LiZnSn3PbCl6F9 (P312) / ML-HSE06 hybrid DFT / electronic permittivity 2.94
SrSn(AsO4)2 (C2/m), (1 1 -2) face, from the bulk band edges / ML-r2SCAN meta-GGA / ionization potential 8.10 eV